A fitted model's guesses (not first-principles results).

Formula, Symmetry, System, Theory, Remark, Result
TbCo4Ni8B6, P-3m1, -, ML-r2SCAN, -, intraband plasma frequency 2.6 eV
Nb14V7Fe12Ni6, R-3m, (0001) face, an ML model of the study of adsorption in HSE06+D4 (starting from r²SCAN+rVV10's structures), -, E_ads(S) from HSE06+D4 -3.4 eV
CaGa2Si4, Fmmm, -, ML-r2SCAN, -, shear modulus 36 GPa
La4SnSbN2, P-6m2, -, ML-r2SCAN, -, intraband plasma frequency 2.9 eV
"amorphous Sc2O3–SrO–La2O3 (30.4 mol% Sc2O3, 51.9 mol% SrO, 17.8 mol% La2O3)", -, -, an ML model of a learned potential, -, mass density (ρ) 4.6 g/cc
Mg5Li4Ga, P4/mmm, -, ML-r2SCAN, -, shear modulus 21 GPa
Y2Si2O7, C2/m, "Cl-for-O substitution, growth conditions most conducive to defect formation", ML-r²SCAN with HSE06 band edges, further charges may be stable, midgap formation energy 1.2 eV
bilayer CaHI, -, -, ML-r²SCAN+rVV10, this method failed a lab check, work of separation 0.23 J m-2
"CdTe/Hg0.4375Cd0.5625Te heterojunction, coherently strained to (110)-oriented CdTe", -, -, ML-HSE06 + SOC, this method failed a lab check, conduction band offset (Hg0.4375Cd0.5625Te relative to CdTe) -0.5 eV
Cr4Ti5GeO18, P1, -, ML-r²SCAN+U, -, effective mass (holes) 10 m_e
"amorphous SnO2–In2O3–WO3 (71.1 mol% SnO2, 20.5 mol% In2O3, 8.4 mol% WO3)", -, -, ML-r²SCAN+rVV10, a learned potential made the glass, Young's modulus of elasticity 115 GPa
Ag2BeSiSe4, Pmn21, missing Si atom, ML-HSE06, further charges may be stable, acceptor level (0/−) above E_v 0.9 eV
Ti5SeSb3, P63/mcm, -, ML-r2SCAN, -, estimated energy gap 0.0 eV
ordered TaCr2I1.8Cl1.2, P3m1, (01-11) face, ML-r2SCAN, -, vacuum work function 4.3 eV
Sb (01-12)/single-layer PbI2 junction, -, -, ML-r²SCAN+rVV10 with HSE06 band edges, this method failed a lab check, barrier height Φ_Bn 0.0 eV
C22H30N4O12Cd3, P-1, -, ML-r²SCAN+rVV10, -, effective mass (holes) 11 m_e
amorphous P64Hf36 oxynitride with 46% N, -, -, ML-r²SCAN+rVV10, a learned potential made the glass, energy of formation -2.0 eV atom⁻¹
Ta solute in Ni at 400 K, -, -, ML-r2SCAN, -, free energy of grain boundary segregation -0.5 eV
"RuO2 on Si(001), with segregated Ag", -, -, ML-r²SCAN with HSE06 band edges, this method failed a lab check, barrier height Φ_Bn 0.5 eV
amorphous ZnO-In2O3-SnO2 (molar ratio 61.4:20.5:18.1), -, -, ML-r²SCAN+rVV10, a learned potential made the glass, energy of formation -1.7 eV atom⁻¹
Sc3HfTaRhGa8Sb, P3m1, -, ML-r2SCAN, -, bulk elastic modulus 110 GPa
ordered AgBSe1.5S0.5, C2, -, ML-r²SCAN+rVV10, -, shear modulus 24 GPa
film of orthorhombic TiSi (001) on cubic BeS (110), -, -, ML-r²SCAN+rVV10 with HSE06 band edges, this method failed a lab check, barrier height Φ_Bn 1.5 eV
RbDyS2, R-3m, "Sr-for-Rb substitution, growth conditions most conducive to defect formation", ML-r²SCAN+rVV10 with HSE06 band edges, further charges may be stable, midgap formation energy -0.8 eV
AlHfNbO6, P-1, -, ML-r²SCAN+rVV10, -, formation enthalpy -3.4 eV atom⁻¹
"β-Al0.75Ga1.25O3/β-Al1.5Ga0.5O3 heterojunction, coherently strained to (010)-oriented β-Al0.25Ga1.75O3", -, -, an ML model of a dielectric-dependent hybrid + SOC, this method failed a lab check, valence band offset (β-Al0.75Ga1.25O3 relative to β-Al1.5Ga0.5O3) 0.2 eV
CaMgSi, Pnma, "Li-for-Si substitution, growth conditions most conducive to defect formation", ML-r²SCAN with HSE06 band edges, further charges may be stable, midgap formation energy 0.9 eV
NaAl2O2N, P63/mmc, "(10-10) face, from the bulk band edges", ML-HSE06, -, E_vac − E_VBM 5.2 eV
"In0.1875Al0.8125As0.125P0.875/In0.1875Al0.8125P heterojunction, coherently strained to (001)-oriented GaAs", -, -, ML-HSE06 + SOC, this method failed a lab check, valence band offset (In0.1875Al0.8125As0.125P0.875 relative to In0.1875Al0.8125P) 0.1 eV
Cr3Ga/InP (110), -, -, ML-r²SCAN with HSE06 band edges, this method failed a lab check, barrier height Φ_Bn 0.3 eV
Rb2SbB3O8, P21/c, (011) face, ML-r2SCAN, -, surface energy per unit area 0.5 J m-2
"Nb3Ta gate on amorphous ZrO2, with 4.5 O/nm² at the interface", -, -, ML-r2SCAN, a learned potential made the glass, work of separation with slabs frozen at the interface geometry 3.5 J m-2